ML-DFT (r2SCAN) predicts that TiCuCa (Cmcm) has an absorption of a small sphere in water (700 to 1350 nm) of 5.98 μm²/μm³.

ML-DFT (r2SCAN) predicts that Au₂SiBi (#166) has an absorption of a small sphere in water (700 to 1350 nm) of 2.14 μm²/μm³.

ML-DFT (r2SCAN) gives BaZn₂P (#166) an absorption of a small sphere in water (700 to 1350 nm) of 8.26 μm²/μm³.

ML-DFT (r2SCAN) predicts that CaAg₉Au₁₇ (#115) has an absorption of a small sphere in water (700 to 1350 nm) of 1.69 μm²/μm³.

ML-DFT (r2SCAN) predicts that Mn₈Al₁₅V₄Cu₃ (#164) has an absorption of a small sphere in water (700 to 1350 nm) of 4.86 μm²/μm³.

ML-DFT (r2SCAN) gives Pr₃Th₃Cu₃Mo₈Ru₃ (#123) an absorption of a small sphere in water (700 to 1350 nm) of 3.54 μm²/μm³.

ML-DFT (r2SCAN) gives Ca₁₀PdRu₇N₂₂ (#166) an absorption of a small sphere in water (700 to 1350 nm) of 6.72 μm²/μm³.

ML-DFT (r2SCAN) gives Na₂CaIrO₄ (#10) an absorption of a small sphere in water (700 to 1350 nm) of 4.41 μm²/μm³.

ML-DFT (r2SCAN) predicts that TiNbHg2 (Amm2) has an absorption of a small sphere in water (700 to 1350 nm) of 4.74 μm²/μm³.

ML-DFT (r2SCAN) predicts that Rh3IrC4 (C2/m) has an absorption of a small sphere in water (700 to 1350 nm) of 4.73 μm²/μm³.

ML-DFT (r2SCAN) predicts that NbW5Al6 (Immm) has an absorption of a small sphere in water (700 to 1350 nm) of 4.34 μm²/μm³.

ML-DFT (r2SCAN) gives CaLa₂Ag₂Al₇ (#166) an absorption of a small sphere in water (700 to 1350 nm) of 4.13 μm²/μm³.